orthorhombic TaCoSi [Pnma] / ML-DFT (r2SCAN) / mean imaginary part of the interband dielectric function from 800 to 2500 nm 36.4
monoclinic Rh5IrNb4 [C2/m] / ML-DFT (r2SCAN) / mean imaginary part of the interband dielectric function from 800 to 2500 nm 58.0
Sm2AlGaCu2Ge [P-1] / ML-DFT (r2SCAN) / mean imaginary part of the interband dielectric function from 800 to 2500 nm 28.6
orthorhombic Hf2Sc16MnZn5 [Cmmm] / ML-DFT (r2SCAN) / mean imaginary part of the interband dielectric function from 800 to 2500 nm 39.5